Estimates, from a fitted model

The ML-estimated linear thermal expansion coefficient of Rb3Ti9GaO21 lies near 10 10⁻⁶/K. AlInO3 is described by an ML-estimated CTE of 6.3 10⁻⁶/K. Importantly, the ML-estimated α_L of HgAs6S16 is 14.0 10⁻⁶/K.